Surrogate-model predictions

formula; space group; case; theory; remark; result
aluminum nitride; -; As on the N site adjacent to interstitial K; estimated HSE06; shallow levels aren't counted; transition level above valence band (+3/+2) 0.2 eV
β-Ga2O3; C2/m; Sn on Ga's site next to interstitial N; estimated HSE06; shallow levels aren't counted; transition level above valence band (+1/0) 2.21 eV
zinc oxide; -; N on the O site adjacent to Y on the Zn site; ML-estimated HSE06; shallow levels aren't counted; transition level above valence band (+1/0) 0.82 eV
hexagonal lanthana; P-3m1; Al on the La site adjacent to Se on the O site; estimated HSE06; shallow levels aren't counted; transition level above valence band (+4/+2) 1.25 eV
m-zirconium dioxide; -; interstitial K adjacent to the O self-interstitial; estimated HSE06; shallow levels aren't counted; transition level above valence band (+1/-1) 2.17 eV
4H-silicon carbide; -; Mn on the Si site adjacent to Sn on the C site; ML-HSE06; shallow levels aren't counted; transition level above valence band (+1/0) 1.3 eV
alpha-quartz silica; P3_221; Ag on the Si site adjacent to P on the O site; ML-HSE06; shallow levels aren't counted; transition level above valence band (-2/-3) 5.89 eV
indium phosphide; -; Ag on the In site adjacent to an In vacancy defect; ML-predicted HSE06; shallow levels aren't counted; transition level above valence band (0/-1) 0.52 eV
orthorhombic hafnia; Pca2_1; Ba on the Hf site adjacent to C on the O site; ML-predicted HSE06; shallow levels aren't counted; transition level above valence band (+4/+2) 2.9 eV
wurtzite GaN; P63mc; Y on Ga's site next to interstitial Cr; surrogate HSE06; shallow levels aren't counted; transition level above valence band (+2/+1) 1.7 eV
cubic indium(III) oxide; -; Re on the In site adjacent to Ti on the In site; surrogate HSE06; shallow levels aren't counted; transition level above valence band (+5/+4) 1.04 eV
2H-MoS2; P63/mmc; La on Mo's site next to Na on Mo's site; surrogate HSE06; shallow levels aren't counted; transition level above valence band (-1/-2) 0.82 eV